These calculated values have been blurred a little, so none is exact

SiC, vacancy-assisted N on Si sites (with V_Si) [-2], 4H, unpaired electrons: 1 by approximate r2SCAN → hopping barrier for long-range diffusion (within the (0 0 1) plane) 6.4 eV